Machine-learning estimates (not first-principles results).

Formula; Space group; Method; Valence-band hole effective mass [m_e]
orthorhombic Br1 S1 Tb1; No. 59; ML-r²SCAN+rVV10; 0.9